tetragonal AgAlS2(101)/orthorhombic MoO3(100) heterointerface by ML-r2SCAN+rVV10 with HSE06 band edges -> band offset VBM(AgAlS2) − VBM(MoO3) 2.42 eV
R-3m RbPrSe2(0001) on R-3m SrCN2(01-12), fit 2 by ML-r2SCAN+rVV10 with HSE06 band edges (remark: 4f levels left out) -> band offset VBM(RbPrSe2) − VBM(SrCN2) 2.70 eV
C2/c GdNbO4(010) on P63/mmc AgAlO2(11-20) by ML-r2SCAN+rVV10 with HSE06 band edges (remark: 4f levels left out) -> band offset VBM(GdNbO4) − VBM(AgAlO2) -1.75 eV
tetragonal ZnGeP2(110)/cubic BaO(100) heterointerface by ML-r2SCAN+rVV10 with HSE06 band edges -> band offset VBM(ZnGeP2) − VBM(BaO) 0.67 eV
hexagonal YSF(0001)/tetragonal La2O2Te(101) heterointerface by ML-r2SCAN+rVV10 with HSE06 band edges -> band offset VBM(YSF) − VBM(La2O2Te) -2.17 eV
P63/mmc Zr2N2S(0001) on P63/mmc VSe2(0001) by ML-r2SCAN+rVV10 with HSE06 band edges -> band offset VBM(Zr2N2S) − VBM(VSe2) -0.05 eV
monoclinic Lu2WO6(100)/cubic Mg2Ge(111) heterointerface by ML-r2SCAN+rVV10 with HSE06 band edges -> band offset VBM(Lu2WO6) − VBM(Mg2Ge) -4.43 eV
cubic RbH(100)/orthorhombic LiB3O5(210) heterointerface, lattice match 2 by ML-r2SCAN+rVV10 with HSE06 band edges -> band offset VBM(RbH) − VBM(LiB3O5) 3.62 eV
Fm-3m NaCl(110) on R-3c InF3(01-12) by ML-r2SCAN+rVV10 with HSE06 band edges -> band offset VBM(NaCl) − VBM(InF3) 2.78 eV
orthorhombic GdScO3(001)/trigonal Si3N4(10-10) heterointerface by ML-r2SCAN+rVV10 with HSE06 band edges (remark: 4f levels left out) -> band offset VBM(GdScO3) − VBM(Si3N4) -1.89 eV
cubic K2O(111)/tetragonal KAlF4(001) heterointerface by ML-r2SCAN+rVV10 with HSE06 band edges -> band offset VBM(K2O) − VBM(KAlF4) 5.50 eV
rhombohedral RbYS2(0001)/trigonal Se(10-10) heterointerface by ML-r2SCAN+rVV10 with HSE06 band edges -> band offset VBM(RbYS2) − VBM(Se) 0.67 eV